Values estimated by a neural network for possibly hypothetical materials (not calculations):

- (1 0 0) SrAg₂SnSe₂S₂ surface (space group C2, No. 5), from the bulk band edges: ML-r2SCAN+rVV10 valence band maximum below the vacuum level 4.73 eV